Surrogate-model predictions

diamond (C), defect pair of vanadium at a substitutional site and Be at a substitutional site; ML-estimated hybrid DFT (HSE06); binding energy (positive if they attract) (Fermi level at the conduction band's bottom): -0.72 eV
wurtzite ZnO [P63mc], Ca on Zn's site next to Lu on Zn's site; ML-estimated hybrid DFT (HSE06); binding energy (positive if they attract) (Ca_Zn(0) + Lu_Zn(+1) → Ca_Zn–Lu_Zn(+1)): 0.03 eV
ferroelectric orthorhombic HfO2, defect pair of interstitial O and an Al substitutional on Hf (O_i–Al_Hf); estimated hybrid DFT (HSE06); binding energy (positive if they attract) (Al_Hf(-1) + O_i(+2) → Al_Hf–O_i(+1)): 1.55 eV
monoclinic ZrO2 [P21/c], interstitial C next to interstitial H; estimated hybrid DFT (HSE06); binding energy (positive if they attract) (C_i(0) + H_i(+1) → C_i–H_i(+1)): 0.84 eV
4H-SiC [P63mc], P on Si's site next to a vacancy of Si; ML-estimated hybrid DFT (HSE06); binding energy (positive if they attract) (P_Si(+1) + v_Si(0) → P_Si–v_Si(+1)): 0.03 eV
wurtzite GaN [P63mc], interstitial Be next to interstitial vanadium (V, which isn't a vacancy); ML-estimated hybrid DFT (HSE06); binding energy (positive if they attract) (between neutral defects): 1.24 eV
CuAu-I ordered InGaAs2, defect pair of a Zn substitutional on In and a P substitutional on In (Zn_In–P_In), modeled as an ordered alloy; ML-predicted hybrid DFT (HSE06); binding energy (positive if they attract) (between neutral defects): 0.98 eV
diamond cubic Si [Fd-3m, No. 227], defect pair of the Co interstitial and Ta at a substitutional site (Co_i–Ta_Si); ML-hybrid DFT (HSE06); binding energy (positive if they attract) (Ta_Si(+1) + Co_i(+1) → Ta_Si–Co_i(+2)): -0.18 eV
monoclinic Ga2O3, defect pair of a Na substitutional on Ga and a Hf substitutional on Ga (Na_Ga–Hf_Ga); estimated hybrid DFT (HSE06); binding energy (positive if they attract) (Hf_Ga(+1) + Na_Ga(+1) → Hf_Ga–Na_Ga(+2)): -0.05 eV
hexagonal GeO2, defect pair of the H interstitial and a Be substitutional on Ge (H_i–Be_Ge); ML-estimated hybrid DFT (HSE06); binding energy (positive if they attract) (Fermi level at the host's own trapped hole's level): 0.5 eV
cubic zinc sulfide, defect pair of B at the Zn position and F in an interstitial position; ML-predicted hybrid DFT (HSE06); binding energy (positive if they attract) (B_Zn(+1) + F_i(-1) → B_Zn–F_i(0)): 0.86 eV
θ-Al2O3, defect pair of the Li interstitial and a Cd substitutional on Al (Li_i–Cd_Al); ML-estimated hybrid DFT (HSE06); binding energy (positive if they attract) (between neutral defects): 6.35 eV
zinc-blende BN, defect pair of the Ni interstitial and a C substitutional on N (Ni_i–C_N); ML-hybrid DFT (HSE06); binding energy (positive if they attract) (Fermi level at mid-gap): 1.64 eV
HfZrO4 [Pc], Si on Zr's site next to interstitial Cr, an ordered alloy; estimated hybrid DFT (HSE06); binding energy (positive if they attract) (between neutral defects): 1.11 eV
zinc-blende GaP, defect pair of a Ta substitutional on Ga and a Ge substitutional on Ga (Ta_Ga–Ge_Ga); ML-estimated hybrid DFT (HSE06); binding energy (positive if they attract) (Ge_Ga(+1) + Ta_Ga(+2) → Ge_Ga–Ta_Ga(+3)): -0.68 eV
zinc-blende InP, defect pair of a Zn substitutional on In and a Mo substitutional on In (Zn_In–Mo_In); ML-estimated hybrid DFT (HSE06); binding energy (positive if they attract) (Mo_In(+3) + Zn_In(-1) → Mo_In–Zn_In(+2)): 0.76 eV
zinc-blende SiGe, defect pair of an O substitutional on Si and an As substitutional on Si (O_Si–As_Si), modeled as an ordered alloy; ML-predicted hybrid DFT (HSE06); binding energy (positive if they attract) (As_Si(+1) + O_Si(-1) → As_Si–O_Si(0)): 0.61 eV
alpha-quartz SiO2 [P3221], F on O's site next to Nb on Si's site; ML-hybrid DFT (HSE06); binding energy (positive if they attract) (F_O(-1) + Nb_Si(0) → F_O–Nb_Si(-1)): 1.35 eV
cubic In2O3, defect pair of the Cu interstitial and a Nb substitutional on In (Cu_i–Nb_In); ML-predicted hybrid DFT (HSE06); binding energy (positive if they attract) (between neutral defects): -0.17 eV
HfSiO4 [I4_1/amd, No. 141], defect pair of a Zr substitutional on Si and a Na substitutional on Hf (Zr_Si–Na_Hf); ML-estimated hybrid DFT (HSE06); binding energy (positive if they attract) (Na_Hf(-3) + Zr_Si(0) → Na_Hf–Zr_Si(-3)): 0.25 eV
wurtzite AlN [P6_3mc, No. 186], defect pair of a Fe substitutional on Al and an As substitutional on Al (Fe_Al–As_Al); ML-hybrid DFT (HSE06); binding energy (positive if they attract) (between neutral defects): 0.65 eV
2H-MoS2 [P6_3/mmc, No. 194], defect pair of the Cl interstitial and a Re substitutional on Mo (Cl_i–Re_Mo); ML-predicted hybrid DFT (HSE06); binding energy (positive if they attract) (Re_Mo(+1) + Cl_i(+1) → Re_Mo–Cl_i(+2)): -0.25 eV
rutile SnO2, defect pair of a N substitutional on O and a Mo substitutional on Sn (N_O–Mo_Sn); ML-hybrid DFT (HSE06); binding energy (positive if they attract) (Mo_Sn(+1) + N_O(-1) → Mo_Sn–N_O(0)): 1.11 eV